Surrogate-model predictions

We ran ML-estimated HSE on a native O interstitial paired with As incorporated on the Hf sublattice in m-hafnium dioxide (remark: shallow levels aren't counted) and found that its transition level above valence band (-3/-5) is 5.32 eV.

When interstitial Cr paired with Na incorporated on the Ga sublattice in gallium(III) nitride is calculated with ML-estimated HSE (remark: shallow levels aren't counted), the transition level above valence band (+1/0) is 1.34 eV.

We ran estimated HSE on Au hopping between interstitial positions in β-gallia in C2/m, no. 12 (3+ charge state) and found that its migration barrier is 1.15 eV.

When C-vacancy-assisted migration of C-site La in 3C-silicon carbide in F4̄3m, no. 216 (2- charge state) is calculated with ML-estimated r²SCAN, the migration barrier is 5.03 eV.